{"formula": "MgCdSeS", "sg": "P3m1", "xc": "ML-r2SCAN and r2SCAN+rVV10", "ε_0 − ε_∞": 2.96}